Surrogate-model predictions

1. P63/mmc V2AlC(0001) on I4/mmm Dy2O2Te(103): estimated r2SCAN+rVV10 (remark: this method failed a lab check: work of separation) work of separation 2.29 J/m^2